Calculated results with some random noise added

Calculations on the Si-Sn pair (Si_i–Sn_Si) in diamond cubic silicon (Fd-3m) with approximate DFT-HSE06 yield a transition level ε(2+/0) measured from the VBM of 1.1 eV.